# Estimates from a network trained on simulations for known or invented materials (not calculations)

At the ML-r²SCAN+rVV10 level, I4/mmm TiH2(101) on P4mm BaTiO3(110), fit 3 (remark: this method failed a lab check) shows a work of separation of 1.28 J/m².